Machine-learning estimates, not calculations

surrogate r2SCAN+rVV10 predicts that SrPd2(111) (Fd-3m) covered by NbSi2(0001) (P6222) has a work of separation per unit area of 2.41 J/m2. surrogate r2SCAN+rVV10 gives Ni5Ge3(100) (C2) covered by LaS(100) (Fm-3m) a work of separation per unit area of 2.14 J/m2. surrogate r2SCAN+rVV10 predicts that Nb3S4(10-10) (P63/m) covered by Hf(10-10) (P63/mmc) has a work of separation per unit area of 2.48 J/m2. surrogate r2SCAN+rVV10 predicts that P-4m2 HgCdTe2(100) [zincblende (110)] on Im-3 IrSb3(110) has a work of separation per unit area of 1 J/m2. surrogate r2SCAN+rVV10 predicts that the Zr(0001)–IrSi(011) (MnP structure) interface (remark: this method has passed no lab check, and failed one on pairs that react) has an interface separation energy of 4.42 J/m2. surrogate r2SCAN+rVV10 predicts that P6/mmm YCo5(0001) on Pm-3m LaPd3(100) has a work of separation per unit area of 3.59 J/m2. surrogate r2SCAN+rVV10 predicts that FeNi3(100) (Pm-3m) covered by Ta5Ge3(110) (I4/mcm) has a work of separation per unit area of 5.1 J/m2. surrogate r2SCAN+rVV10 predicts that Sc(0001) on N-ended TaN(10−12) (tungsten carbide structure) (remark: this method has passed no lab check, and failed one on pairs that react) has an interface separation energy of 4.18 J/m2. surrogate r2SCAN+rVV10 gives the Sr(001)–Ta-terminated TaB2(0001) (aluminium diboride structure) interface (remark: this method has passed no lab check, and failed one on pairs that react) an interface separation energy of 1.75 J/m2. surrogate r2SCAN+rVV10 gives ScGe(111) (Cmcm) covered by LuMg(100) (Pm-3m) a work of separation per unit area of 2.09 J/m2. surrogate r2SCAN+rVV10 gives Fm-3m Rh(111) on Pnma SrCaSi(001) (remark: this method failed a lab check: work of separation) a work of separation per unit area of 2.93 J/m2. surrogate r2SCAN+rVV10 gives Pm-3m LaMg(110) on P4/nmm PaAs2(001) a work of separation per unit area of 1.78 J/m2. surrogate r2SCAN+rVV10 gives Hf(0001) (P63/mmc) covered by WC(10-11) (P-6m2) a work of separation per unit area of 4.92 J/m2. surrogate r2SCAN+rVV10 predicts that AgGaSe2(101) (I-42d) covered by Ru(0001) (P63/mmc) (remark: this method failed a lab check: work of separation) has a work of separation per unit area of 2.03 J/m2. surrogate r2SCAN+rVV10 gives P-3m1 SiTe2(01-11) on Fm-3m Ag(111) a work of separation per unit area of 0.93 J/m2. surrogate r2SCAN+rVV10 predicts that Zr(10-10) (P63/mmc) covered by Ti5Al2C3(0001) (R-3m) has a work of separation per unit area of 3.59 J/m2. surrogate r2SCAN+rVV10 gives the CoAl(110)–MgTiO3(0001) (ilmenite structure) interface (remark: this method failed a lab check: a work of adhesion's change between two substrates) an interface separation energy of 0.76 J/m2. surrogate r2SCAN+rVV10 gives ZrGe2(021) (Cmcm) covered by Os(10-10) (P63/mmc) a work of separation per unit area of 3.96 J/m2. surrogate r2SCAN+rVV10 gives AlP(110) (F-43m) covered by YSi2(10-10) (P6/mmm) (remark: this method failed a lab check: work of separation) a work of separation per unit area of 0.82 J/m2. surrogate r2SCAN+rVV10 predicts that P-3m1 CaI2(0001) on Fm-3m Li3Sb(111) has a work of separation per unit area of 0.23 J/m2. surrogate r2SCAN+rVV10 predicts that SrN2O6(111) (Pa-3) covered by Rh(111) (Fm-3m) (remark: this method failed a lab check: work of separation) has a work of separation per unit area of 0.63 J/m2. surrogate r2SCAN+rVV10 gives the Cu(001)–V-terminated SrVO3(001) (cubic perovskite structure) interface (remark: this method has passed no lab check, and failed one on pairs that react) an interface separation energy of 1.39 J/m2. surrogate r2SCAN+rVV10 predicts that Sn(100) on Sr2TiO4(001) (K2NiF4 structure) (remark: this method failed a lab check: a work of adhesion's change between two substrates) has an interface separation energy of 0.66 J/m2. surrogate r2SCAN+rVV10 predicts that V2AlC(0001) (P63/mmc) covered by ScB2(10-11) (P6/mmm) has a work of separation per unit area of 4.14 J/m2. surrogate r2SCAN+rVV10 gives Ti2AlC(0001) (P63/mmc) covered by Nb3Au(100) (Pm-3n) a work of separation per unit area of 4.47 J/m2. surrogate r2SCAN+rVV10 gives BaAg2(011) (Imma) covered by Sc2C(0001) (P-3m1) a work of separation per unit area of 1.53 J/m2. surrogate r2SCAN+rVV10 gives Cu2ZnSiS4(010) (Pmn21) covered by MnPS3(001) (C2/m) a work of separation per unit area of 0.26 J/m2. surrogate r2SCAN+rVV10 gives Pmmn Cu3Al(001) on P4/mmm BaNb7O9(001) a work of separation per unit area of 1.39 J/m2. surrogate r2SCAN+rVV10 predicts that ScGe2(010) (Cmcm) covered by TaB(111) (Cmcm) has a work of separation per unit area of 3.38 J/m2. surrogate r2SCAN+rVV10 gives WSe2(0001) (P63/mmc) covered by Ba2SnO4(001) (I4/mmm) a work of separation per unit area of 0.42 J/m2. surrogate r2SCAN+rVV10 predicts that Ba3In2O6(001) (I4/mmm) covered by CdSnP2(100) (I-42d) has a work of separation per unit area of 0.81 J/m2. surrogate r2SCAN+rVV10 predicts that P21/m Ta2Se3(10-1) on I4/mcm Mo5Ge3(100) has a work of separation per unit area of 1.19 J/m2.